Task: estimate the ML-DFT (r2SCAN) result for Na2ZnSi2S6 (Cc).
Answer: vibrational free energy (298 K) 0 meV/atom

Q: What does ML-r2SCAN+rVV10 give for RaSrMgP2 (Cmc21)?
A: The vibrational free energy (298 K) is -25 meV/atom.

Task: estimate the ML-DFT (r2SCAN) result for Nb2 Nd1 Rh1 Sc2 Si7 (I4/mmm).
Answer: vibrational free energy (298 K) 9 meV/atom

Task: estimate the ML-DFT (r2SCAN) result for Zr9TiMo3N13 (R-3m).
Answer: vibrational free energy (298 K) 38 meV/atom

Task: estimate the ML-DFT (r2SCAN) result for Cu2 S3 Se1 Sn1 Zn1 (P1).
Answer: vibrational free energy (298 K) -20 meV/atom

Task: estimate the ML-DFT (r2SCAN) result for Al1 Fe1 Li1 O4 (P4122).
Answer: vibrational free energy (298 K) 66 meV/atom

Task: estimate the ML-r2SCAN+rVV10 result for Be3 Cd15 Hg2 Se20 (Pnnn).
Answer: vibrational free energy (298 K) -45 meV/atom

Task: estimate the ML-DFT (r2SCAN) result for Ag3 F14 Na2 Pb1 (P-1).
Answer: vibrational free energy (298 K) -1 meV/atom

Task: estimate the ML-DFT (r2SCAN) result for Ba1 Ni1 Si1 (P213).
Answer: vibrational free energy (298 K) -21 meV/atom

Task: estimate the ML-DFT (r2SCAN) result for Mg2 N4 Sn1 Zr1 (P2/m).
Answer: vibrational free energy (298 K) 44 meV/atom

Task: estimate the ML-r2SCAN+U result for CaFe4O7 (Cmcm).
Answer: vibrational free energy (298 K) 40 meV/atom

Task: estimate the ML-DFT (r2SCAN) result for Ga2 Ge1 S1 (I-42d).
Answer: vibrational free energy (298 K) -16 meV/atom